{"formula": "interface between ScZn and AlN(000-1)", "xc": "ML-r2SCAN with HSE06 band edges", "remark": "this method failed a lab check", "barrier height Φ_Bn [eV]": 1.64}
{"formula": "interface between ScCo and InGaP2(001)", "xc": "ML-r2SCAN with HSE06 band edges", "remark": "this method failed a lab check", "barrier height Φ_Bn [eV]": 0.54}
{"formula": "SrVO3 on 4H-SiC(000-1)", "xc": "ML-r2SCAN with HSE06 band edges", "remark": "this method failed a lab check", "barrier height Φ_Bn [eV]": 2.53}
{"formula": "interface between Fe3Ge and ZnO(0001)", "xc": "ML-r2SCAN with HSE06 band edges", "remark": "this method failed a lab check", "barrier height Φ_Bn [eV]": 0.09}
{"formula": "interface between PtCoO2 and 3C-SiC(100)", "xc": "ML-r2SCAN with HSE06 band edges", "remark": "this method failed a lab check", "barrier height Φ_Bn [eV]": 0.35}
{"formula": "TiSb2 on CdS(10-10)", "xc": "ML-r2SCAN with HSE06 band edges", "remark": "this method failed a lab check", "barrier height Φ_Bn [eV]": 0.12}
{"formula": "interface between VN and InP(110)", "xc": "ML-r2SCAN with HSE06 band edges", "remark": "this method failed a lab check", "barrier height Φ_Bn [eV]": 0.33}
{"formula": "NbAu2 on 3C-SiC(001)", "xc": "ML-r2SCAN with HSE06 band edges", "remark": "this method failed a lab check", "barrier height Φ_Bn [eV]": 0.45}
{"formula": "BePd on InGaAs2(001)", "xc": "ML-r2SCAN with HSE06 band edges", "remark": "this method failed a lab check", "barrier height Φ_Bn [eV]": -0.01}
{"formula": "interface between TaGe2 and H-terminated diamond(111)", "xc": "ML-r2SCAN with HSE06 band edges", "remark": "this method failed a lab check", "barrier height Φ_Bn [eV]": 4.84}
{"formula": "interface between Sc2Sb and Si(110)", "xc": "ML-r2SCAN with HSE06 band edges", "remark": "this method failed a lab check", "barrier height Φ_Bn [eV]": 0.29}
{"formula": "interface between RhGe and ZnSe(110)", "xc": "ML-r2SCAN with HSE06 band edges", "remark": "this method failed a lab check", "barrier height Φ_Bn [eV]": 1.07}
{"formula": "interface between NbRh and InAlP2(110)", "xc": "ML-r2SCAN with HSE06 band edges", "remark": "this method failed a lab check", "barrier height Φ_Bn [eV]": 1.00}
{"formula": "interface between Pt2Sn3 and O-terminated diamond(110)", "xc": "ML-r2SCAN with HSE06 band edges", "remark": "this method failed a lab check", "barrier height Φ_Bn [eV]": 3.64}
{"formula": "ScIn3 on c-BN(001)", "xc": "ML-r2SCAN with HSE06 band edges", "remark": "this method failed a lab check", "barrier height Φ_Bn [eV]": 2.99}
{"formula": "interface between LaSe and ZnO(000-1)", "xc": "ML-r2SCAN with HSE06 band edges", "remark": "this method failed a lab check", "barrier height Φ_Bn [eV]": 0.32}